# Learned estimates of DFT results for possibly hypothetical materials (not simulated directly)

Compound; Symmetry; System; Functional; Remark; Result
Li7VAl7Si8; F-43m; Al_Si–Si_Al double antisite, charge: 0; ML-DFT-r2SCAN; -; energy to exchange two nearby atoms 0.51 eV
TiSi7S16; P42/mnm; -; ML-DFT-HSE06; -; energy of formation -0.76 eV/atom
NbAu2 on top of Ga2AsP(110); -; -; ML-r2SCAN with HSE06 band edges; this method failed a lab check; electron barrier 1.12 eV
GdIn31O48; P2; -; ML-DFT-r2SCAN; -; predicted band gap 1.60 eV
Bi2O3-ZrO2 glass (47.1 mol% Bi2O3, balance ZrO2); -; -; ML-r2SCAN+rVV10; a learned potential made the glass; formation energy -2.24 eV/atom
Zr2ZnAl2; C2/m; neutral missing Al atom (V_Al), Al-rich; ML-DFT-r2SCAN; -; defect formation energy 2.45 eV
W5Si3 on top of Si(111), with Al segregated at the interface; -; -; ML-r2SCAN with HSE06 band edges; this method failed a lab check; electron barrier 0.53 eV
YIn3O3 (100) surface; I4132; -; ML-DFT-r2SCAN; -; work function 3.80 eV
GeIn4S7; P21/m; Al on Ge's site; ML-DFT-HSE06; further charges may be stable; transition level above valence band (0/-1) 1.69 eV
Eu4B4O11F2; C2/c; -; ML-optB86b-vdW; -; predicted band gap 0.00 eV
Mo3Mn in contact with HfSiO4; -; -; ML-DFT-r2SCAN; a learned potential made the glass; unrelaxed work of separation 1.78 J/m²
Si0.72Ca0.28O1.38N0.23 glass; -; -; ML-DFT-r2SCAN; a learned potential made the glass; static dielectric constant 7.27
Li3Sr2MgSb4 (112) surface; P-4m2; -; ML-RPBE; -; adsorption energy of CO by RPBE -0.33 eV
F-43m LiZnP(110) on P-3m1 ZrS2(0001); -; -; ML-r2SCAN+rVV10 with HSE06 band edges; -; valence offset (film less substrate) 1.30 eV
SrZn6P4; P-6m2; -; ML-DFT-r2SCAN; -; predicted band gap 0.00 eV
As50S33Ge17 glass; -; -; ML-r2SCAN+rVV10; a learned potential made the glass; density 3.87 g/cm³
K8HfMo6O24; P-1; -; ML-DFT-r2SCAN; -; energy of formation -2.40 eV/atom
largely disordered Zr3Cr in contact with HfSiO4, interfacial oxygen 2 nm⁻²; -; -; ML-DFT-r2SCAN; a learned potential made the glass; unrelaxed work of separation 2.84 J/m²
Ba5La3Ga4O16; P1; -; ML-DFT-HSE06; -; predicted band gap 0.92 eV
cubic FeSi(100)/tetragonal Nb5Se4(100) junction; -; -; ML-r2SCAN+rVV10; this method failed a lab check; work of separation 1.55 J/m²
CuZn(110)/LaGaO3(120) (orthorhombic perovskite structure) interface; -; -; ML-r2SCAN+rVV10 with HSE06 band edges; -; electron barrier 2.37 eV
ScGa3N4; Cm; C dopant on a N site (C_N), in the growth that favours it most; ML-r2SCAN with HSE06 band edges; further charges may be stable; formation energy with Fermi level in mid gap 1.81 eV
β-Al1.25In0.25Ga0.5O3/β-AlInxGa1−xO3 (x = 0.5) heterojunction, pseudomorphic on β-Ga2O3(010); -; -; an ML model of a dielectric-dependent hybrid + SOC; this method failed a lab check; hole barrier from the first layer into the second -0.09 eV
Nb2O5-doped SrO glass (2.6 mol% Nb2O5); -; -; ML-r2SCAN with HSE06's shift; "a learned potential made the glass; this method failed a lab check"; predicted Tauc gap 3.77 eV